## CaCN2 (R-3m), Ca migration by the vacancy mechanism, charge: 2, path: the easiest
ML-r2SCAN on a learned potential's paths results
migration energy barrier: 1.25 eV

## zirconium(II) oxide (Pmmn), (101) surface plane
ML-r2SCAN+U results
γ_surf: 1.47 J m⁻²

## a-SiO₂/(Y,Dy)Ox/a-HfO₂ (Y:Dy = 75:25 in the interlayer)
ML-r²SCAN results
remark: a learned potential made the glass; this method failed a lab check; the HfO2 is largely crystalline
Vth shift: -0.390 V

## barium cobaltate (P6₃/mmc), (112̄0) surface plane, from the bulk band edges
ML-r2SCAN+U results
VBM depth below vacuum: 5.82 eV

## In0.5Ga0.5As/In0.0625Ga0.9375P0.3125Sb0.6875 on InP(001)
ML-HSE06+SOC results
remark: this method failed a lab check
conduction band step from the first layer to the second layer: 0.65 eV

## In₀.₁₂₅Ga₀.₈₇₅As/AlAs heterojunction, strained to In₀.₂₇₇Al₀.₇₂₃As (110)
ML-HSE06+SOC results
remark: this method failed a lab check
valence band step from the second layer to the first layer: 0.55 eV

## a-Ti₀.₉La₀.₁O₁.₉₅ in contact with 3C-SiC
ML-r2SCAN with hybrid band edges results
remark: a learned potential made the glass; this method failed a lab check
conduction band step from the semiconductor to the insulator: 0.92 eV

## manganese(II) carbonate (Pnma)
ML-HSE results
estimated energy gap: 5.39 eV

## MgTi₄N₅ (I4/m)
ML-GGA-PBEsol results
room-temperature resistivity: 20.1 μΩ·cm

## CeNiTeO6 (P42nm), (110) surface
ML-r2SCAN+U results
γ_surf: 1.00 J m⁻²

## SiTeS (P2₁/c)
ML-r2SCAN+rVV10 results
modulus of rigidity (G): 8.5 GPa

## ZrHfO4 (P2/c), Hf on Zr's site
ML-r2SCAN with HSE06 band edges results
remark: further charges may be stable
(-1/0) charge transition level above the VBM: 5.54 eV